Approximate values from a learned model for possibly hypothetical materials.

Formula  Symmetry  System  Theory  Remark  Transition level above valence band (0/-1) [eV]
CuInZrSe3  Cmcm  P substitutional on Se  ML-DD-RSH-CAM  further charges may be stable  0.00